interface of In0.4375Ga0.5625As with Al0.9375Ga0.0625As0.0625Sb0.9375, coherently strained to (001)-oriented GaSb by ML-HSE06 with spin–orbit coupling (remark: this method failed a lab check) -> ΔE_v (first layer relative to the second layer) 0.0 eV
interface of In0.3125Ga0.6875As0.125Sb0.875 with In0.25Al0.75Sb, coherently strained to (001)-oriented InAs by ML-HSE06 with spin–orbit coupling (remark: this method failed a lab check) -> ΔE_v (first layer relative to the second layer) 0.3 eV
GaAs0.125Sb0.875/Zn0.75Cd0.25Se on In0.25Ga0.75P(001) by ML-HSE06 with spin–orbit coupling (remark: this method failed a lab check) -> ΔE_v (first layer relative to the second layer) 1.9 eV
interface of In0.8125Ga0.1875As0.0625P0.9375 with In0.4375Al0.5Ga0.0625P, coherently strained to (001)-oriented GaAs by ML-HSE06 with spin–orbit coupling (remark: this method failed a lab check) -> ΔE_v (first layer relative to the second layer) 0.4 eV
interface of ZnTe with AlAs0.75Sb0.25, coherently strained to (001)-oriented ZnTe by ML-HSE06 with spin–orbit coupling (remark: this method failed a lab check) -> ΔE_v (first layer relative to the second layer) -0.1 eV
interface of CdTe with AlSb, coherently strained to (001)-oriented CdTe by ML-HSE06 with spin–orbit coupling (remark: this method failed a lab check) -> ΔE_v (first layer relative to the second layer) -0.5 eV
interface of AlAs with In0.75Ga0.25As0.125P0.875, coherently strained to (001)-oriented In0.9625Ga0.0375P by ML-HSE06 with spin–orbit coupling (remark: this method failed a lab check) -> ΔE_v (first layer relative to the second layer) -0.1 eV
GaAs/In0.0625Al0.9375As0.4375P0.5625 on InP(110) by ML-HSE06 with spin–orbit coupling (remark: this method failed a lab check) -> ΔE_v (first layer relative to the second layer) 0.6 eV
interface of Al0.125Ga0.875As0.5625Sb0.4375 with Hg0.1875Cd0.6875Mg0.125S0.875Se0.125, coherently strained to (001)-oriented Zn0.375Cd0.625Se by ML-HSE06 with spin–orbit coupling (remark: this method failed a lab check) -> ΔE_v (first layer relative to the second layer) 1.5 eV
In0.25Ga0.75As0.25Sb0.75/Zn0.1875Mg0.8125Se on In0.6875Al0.3125As(001) by ML-HSE06 with spin–orbit coupling (remark: this method failed a lab check) -> ΔE_v (first layer relative to the second layer) 2.2 eV
interface of In0.5Al0.1875Ga0.3125P with GaAs0.8125P0.1875, coherently strained to (110)-oriented Si0.25Ge0.75 by ML-HSE06 with spin–orbit coupling (remark: this method failed a lab check) -> ΔE_v (first layer relative to the second layer) -0.5 eV
interface of In0.25Al0.75As0.6875Sb0.3125 with Si0.8125Ge0.1875, coherently strained to (001)-oriented Si0.5Ge0.5 by ML-HSE06 with spin–orbit coupling (remark: this method failed a lab check) -> ΔE_v (first layer relative to the second layer) 0.4 eV
Zn0.4375Mg0.5625Te/Zn0.375Cd0.25Mg0.375Se on InP(001) by ML-HSE06 with spin–orbit coupling (remark: this method failed a lab check) -> ΔE_v (first layer relative to the second layer) 1.0 eV
interface of Si0.5Ge0.5 with Si0.6875Ge0.3125, coherently strained to (110)-oriented Si by ML-HSE06 with spin–orbit coupling (remark: this method failed a lab check) -> ΔE_v (first layer relative to the second layer) 0.2 eV
interface of InAs with In0.75Al0.25P, coherently strained to (001)-oriented InP by ML-HSE06 with spin–orbit coupling (remark: this method failed a lab check) -> ΔE_v (first layer relative to the second layer) 0.6 eV
interface of In0.4375Al0.5Ga0.0625As with AlAs0.75P0.25, coherently strained to (001)-oriented In0.3125Al0.6875As by ML-HSE06 with spin–orbit coupling (remark: this method failed a lab check) -> ΔE_v (first layer relative to the second layer) 0.3 eV
interface of Al0.0625Ga0.9375P0.625Sb0.375 with Al0.1875Ga0.8125As, coherently strained to (001)-oriented GaAs by ML-HSE06 with spin–orbit coupling (remark: this method failed a lab check) -> ΔE_v (first layer relative to the second layer) 0.4 eV
interface of GaSb with Al0.25Ga0.75As0.1875Sb0.8125, coherently strained to (001)-oriented GaAs0.3125Sb0.6875 by ML-HSE06 with spin–orbit coupling (remark: this method failed a lab check) -> ΔE_v (first layer relative to the second layer) 0.3 eV
interface of CdS with Al0.75Ga0.25As0.625Sb0.375, coherently strained to (001)-oriented InP by ML-HSE06 with spin–orbit coupling (remark: this method failed a lab check) -> ΔE_v (first layer relative to the second layer) -1.5 eV
interface of In0.25Ga0.75As0.0625P0.9375 with In0.625Ga0.375P, coherently strained to (001)-oriented In0.375Ga0.625As by ML-HSE06 with spin–orbit coupling (remark: this method failed a lab check) -> ΔE_v (first layer relative to the second layer) 0.2 eV
interface of Al0.9375Ga0.0625As with Al0.25Ga0.75As, coherently strained to (001)-oriented GaAs by ML-HSE06 with spin–orbit coupling (remark: this method failed a lab check) -> ΔE_v (first layer relative to the second layer) -0.4 eV
In0.875Al0.125As/GaAs0.0625Sb0.9375 on GaSb(001) by ML-HSE06 with spin–orbit coupling (remark: this method failed a lab check) -> ΔE_v (first layer relative to the second layer) -0.6 eV
interface of In0.125Al0.875As with Al0.5Ga0.5As0.4375Sb0.5625, coherently strained to (001)-oriented InP by ML-HSE06 with spin–orbit coupling (remark: this method failed a lab check) -> ΔE_v (first layer relative to the second layer) -0.6 eV
interface of Zn0.4375Cd0.5625Se with In0.125Al0.625Ga0.25As0.5Sb0.5, coherently strained to (110)-oriented InP by ML-HSE06 with spin–orbit coupling (remark: this method failed a lab check) -> ΔE_v (first layer relative to the second layer) -1.1 eV
Si/Si0.0625Ge0.9375 on InAs(001) by ML-HSE06 with spin–orbit coupling (remark: this method failed a lab check) -> ΔE_v (first layer relative to the second layer) -0.4 eV
interface of In0.6875Ga0.3125As with In0.5Ga0.5As0.875Sb0.125, coherently strained to (001)-oriented GaSb by ML-HSE06 with spin–orbit coupling (remark: this method failed a lab check) -> ΔE_v (first layer relative to the second layer) -0.1 eV
interface of Si0.625Ge0.375 with Si0.1875Ge0.6875Sn0.125, coherently strained to (001)-oriented GaAs by ML-HSE06 with spin–orbit coupling (remark: this method failed a lab check) -> ΔE_v (first layer relative to the second layer) -0.5 eV
In0.3125Ga0.6875As0.4375P0.5625/In0.3125Al0.4375Ga0.25As0.75P0.25 on InP(110) by ML-HSE06 with spin–orbit coupling (remark: this method failed a lab check) -> ΔE_v (first layer relative to the second layer) 0.1 eV
interface of CdSe with MgS0.375Se0.625, coherently strained to (001)-oriented Zn0.625Cd0.375Se by ML-HSE06 with spin–orbit coupling (remark: this method failed a lab check) -> ΔE_v (first layer relative to the second layer) 1.1 eV
interface of MgS0.125Te0.875 with Cd0.75Mg0.25Te, coherently strained to (001)-oriented CdTe by ML-HSE06 with spin–orbit coupling (remark: this method failed a lab check) -> ΔE_v (first layer relative to the second layer) -0.5 eV
Al0.5625Ga0.4375P/AlAs0.625P0.375 on Al0.3125Ga0.6875P(001) by ML-HSE06 with spin–orbit coupling (remark: this method failed a lab check) -> ΔE_v (first layer relative to the second layer) -0.2 eV
interface of In0.375Ga0.625Sb with Al0.6875Ga0.3125As0.25Sb0.75, coherently strained to (001)-oriented InAs by ML-HSE06 with spin–orbit coupling (remark: this method failed a lab check) -> ΔE_v (first layer relative to the second layer) 0.5 eV